| formula | symmetry | theory | incompressibility K [GPa] |
|---|---|---|---|
| hexagonal Ge2HfMo3Ti3 | P-62m | ML-r²SCAN | 178 |